Estimates for ideal, clean interfaces

Fm-3m Pb(111) on P63/mmc K3Bi(0001)
functional: estimated r2SCAN+rVV10
remark: this method failed a lab check: work of separation
work of separation (WoS): 0.5 J/m²

P-6m2 WC(10-11) on R-3m Ba3P2O8(0001)
functional: estimated r2SCAN+rVV10
remark: this method failed a lab check: work of separation
work of separation (WoS): 0.8 J/m²

PaAs₂(001) on YRh₂(100)
functional: estimated r2SCAN+rVV10
work of separation (WoS): 2.7 J/m²

Pm-3m HfIr3(111) on Fm-3m Co(111)
functional: estimated r2SCAN+rVV10
work of separation (WoS): 4.5 J/m²

Ta(100) on MgCu₂(100)
functional: estimated r2SCAN+rVV10
work of separation (WoS): 3.5 J/m²

YSi(010) on YGe₃(001)
functional: estimated r2SCAN+rVV10
work of separation (WoS): 1.8 J/m²

Ti₃AlN(110) on Zr₅Si₃(10-10)
functional: estimated r2SCAN+rVV10
work of separation (WoS): 4.3 J/m²

P6/mmm NbAu2(10-10) on Fm-3m Ca(100)
functional: estimated r2SCAN+rVV10
work of separation (WoS): 2.9 J/m²

Cu₃Au(100) on SnO(001)
functional: estimated r2SCAN+rVV10
remark: this method failed a lab check: work of separation
work of separation (WoS): 1.4 J/m²

ZrRu(100) on Na₄OI₂(001)
functional: estimated r2SCAN+rVV10
remark: this method failed a lab check: work of separation
work of separation (WoS): 1 J/m²

LiI(111) on hexagonal CdSe(0001)A
functional: estimated r2SCAN+rVV10
work of separation (WoS): 0.8 J/m²

Ti(10-11) on TlI(111)
functional: estimated r2SCAN+rVV10
remark: this method failed a lab check: work of separation
work of separation (WoS): 1.5 J/m²

Zr(10-10) on Nb₃B₄(001)
functional: estimated r2SCAN+rVV10
work of separation (WoS): 4.3 J/m²

Pd₂B(110) on Ge₂As₂Te₅(0001)
functional: estimated r2SCAN+rVV10
remark: this method failed a lab check: work of separation
work of separation (WoS): 1.2 J/m²

Pd₄S(001) on Ir(111)
functional: estimated r2SCAN+rVV10
work of separation (WoS): 3.8 J/m²

Fm-3m Ir(111) on Fm-3m ZrB12(100)
functional: estimated r2SCAN+rVV10
work of separation (WoS): 4.9 J/m²

Cmcm TiSi2(021) on Fd-3m C(110)
functional: estimated r2SCAN+rVV10
remark: this method failed a lab check: work of separation
work of separation (WoS): 3.6 J/m²

Pm(0001) on HfSi(001)
functional: estimated r2SCAN+rVV10
work of separation (WoS): 2.5 J/m²

YSe(100) on Cu₂GeTe₃(010)
functional: estimated r2SCAN+rVV10
work of separation (WoS): 0.9 J/m²

MoSi₂(101) on NbP(001)
functional: estimated r2SCAN+rVV10
work of separation (WoS): 4.1 J/m²

Im-3m Li(100) on Fm-3m NaBr(100)
functional: estimated r2SCAN+rVV10
remark: this method failed a lab check: work of separation
work of separation (WoS): 0.3 J/m²

Ru₅Si₃(110) on NbIr(110)
functional: estimated r2SCAN+rVV10
work of separation (WoS): 5.7 J/m²

TiTc(100) on Ca₂Si(100)
functional: estimated r2SCAN+rVV10
remark: this method failed a lab check: work of separation
work of separation (WoS): 2.2 J/m²

cubic GaN(110) on cubic ZnS(110)
functional: estimated r2SCAN+rVV10
work of separation (WoS): 0.9 J/m²